Estimated by a model fitted to DFT

Calculations on Cl on Ge's site next to interstitial Cr in diamond-cubic Ge (space group Fd-3m) with estimated HSE06 hybrid DFT yield a binding energy (positive if they attract) (Cl_Ge(0) + Cr_i(0) → Cl_Ge–Cr_i(0)) of 1.77 eV.
Calculations on the Be_Ga–Co_i center in β-Ga2O3 (space group C2/m, no. 12) with ML-predicted HSE06 hybrid DFT yield a binding energy (positive if they attract) (Fermi level at the conduction band's bottom) of 1.05 eV.
With ML-estimated HSE06 hybrid DFT, we obtain for the Mo_Ga–V_Ga center in GaN (remark: shallow levels aren't counted) a transition level above valence band (-1/-2) of 2.69 eV.
Calculations on vacancy-assisted diffusion of substitutional Sr on In sites in InP (q = -4) with surrogate HSE06 hybrid DFT yield a migration barrier of 2.09 eV.
Calculations on the C_i–Na_i center in rutile SnO2 with ML-predicted HSE06 hybrid DFT (remark: shallow levels aren't counted) yield a transition level below conduction band (+3/+1) of 0.76 eV.
Calculations on interstitial F (F_i) diffusion in ZnO (q = +1) with estimated HSE06 hybrid DFT yield a migration barrier of 1.69 eV.
Calculations on the Cu_Si–N_O center in hafnon (HfSiO4) with ML-HSE06 hybrid DFT yield a binding energy (positive if they attract) (between neutral defects) of 2.67 eV.
With ML-estimated HSE06 hybrid DFT, we obtain for the Ag_Ga–V_Sb center in GaSb (remark: shallow levels aren't counted) a transition level above valence band (0/-1) of 0.2 eV.
Calculations on the Ge_Al–Sn_Al center in corundum (Al2O3) with ML-estimated HSE06 hybrid DFT (remark: shallow levels aren't counted) yield a transition level above valence band (+2/0) of 4.99 eV.
With estimated HSE06 hybrid DFT, we obtain for interstitial C (C_i) diffusion in α-quartz SiO2 (q = -2) a migration barrier of 1.75 eV.
Calculations on B on Hf's site next to Mg on Hf's site in monoclinic HfO2 (space group P21/c) with surrogate HSE06 hybrid DFT yield a binding energy (positive if they attract) (B_Hf(+1) + Mg_Hf(0) → B_Hf–Mg_Hf(+1)) of 1.53 eV.
With surrogate HSE06 hybrid DFT, we obtain for interstitial Se (Se_i) diffusion in tetragonal ZrO2 (q = +2) a migration barrier of 1.47 eV.
Calculations on interstitial Ag (Ag_i) diffusion in α-quartz GeO2 (q = 0) with ML-predicted r2SCAN meta-GGA yield a migration barrier of 0.21 eV.
Calculations on interstitial Ti (Ti_i) diffusion in ordered zincblende In0.5Ga0.5As (q = +4) with estimated HSE06 hybrid DFT yield a migration barrier of 1.6 eV.
With surrogate HSE06 hybrid DFT, we obtain for the Be_Ga–Mn_i center in GaP (remark: shallow levels aren't counted) a transition level above valence band (0/-1) of 1.75 eV.
Calculations on interstitial Fe (Fe_i) diffusion in rutile TiO2 (q = +2) with estimated HSE06 hybrid DFT yield a migration barrier of 1.09 eV.